# A fitted model's guesses (not simulated directly)

We ran ML-r²SCAN+U on Al2HfO5 in Pnma and found that its C33 is 340 GPa.